Output of a DFT surrogate for materials that may not exist (not simulated directly)

When Rb2MoF7 (space group C2/c) is calculated with ML-DFT-r2SCAN, the energy separation between the two highest valence bands is 0.00 eV.
We ran ML-r2SCAN shifted to the HSE06 gap on NaTa13O33 (space group C2/m) and found that its Abbe number Vd is 28.
When the (10-11) surface of Pd6BiAs2 (space group P-62m) is calculated with ML-DFT-r2SCAN, the half the trace of the surface stress tensor (tensile positive) is 1.6 N/m.
When Sc3Rh2 (space group P-3m1) is calculated with ML-DFT-r2SCAN, the optical absorption per unit volume of a small spherical particle in water between 400 and 700 nm is 18 μm²/μm³.
We ran ML-r2SCAN+rVV10 on Ba2ZnGa (space group R3m) and found that its imaginary part of the interband dielectric function at 1.5 eV is 19.
We ran ML-DFT-r2SCAN on FrLaHF5 (space group P-1) and found that its hole polaron coupling constant (Froehlich alpha) is 18.
When NiCrAlBr6 (space group P1) is calculated with ML-r2SCAN+U, the estimated electronic band gap Eg with SOC included is 1.4 eV.
We ran ML-r2SCAN+rVV10 on RbKAgP (space group P21/m) and found that its energy separation to the next conduction band is 0.4 eV.